Approximate values from a learned model (not calculations):

We ran ML-hybrid DFT (HSE06) on CaNb2O6(010) surface in Pnma, orthorhombic (from the bulk band edges) and found that its IP is 7.86 eV.
When a film of face-centered cubic Pt(110) on tetragonal AgAuF4(100) is calculated with ML-r²SCAN+rVV10 with HSE06 band edges (remark: this method failed a lab check), the electron Schottky barrier is 1.21 eV.
We ran ML-r²SCAN+rVV10 on non-crystalline N0.56Si0.44 (2.685 g/cm3) (remark: a learned potential made the glass) and found that its elastic modulus is 247 GPa.
When ZnInAl2SiN5(101) surface in P21, monoclinic is calculated with ML-DFT (r2SCAN), the IP is 5.32 eV.
When NiFe2(PO4)2 in P21/c, monoclinic is calculated with ML-r²SCAN+U and HSE06, the εs is 7.0.
We ran ML-r²SCAN+rVV10 with HSE06 band edges on a film of tetragonal Pd4S(100) on cubic InAs(110) (remark: this method failed a lab check) and found that its electron Schottky barrier is -0.27 eV.
We ran ML-DFT (PBEsol) on Hf5Cr15Ge7 in C2/m and found that its bulk elastic modulus is 210 GPa.
We ran ML-DFT (r2SCAN) on Th2Mg19In4Sn in P6/mmm, hexagonal (remark: without LO-TO splitting) and found that its highest phonon wavenumber at q = 0 (without LO–TO splitting) is 311 cm⁻¹.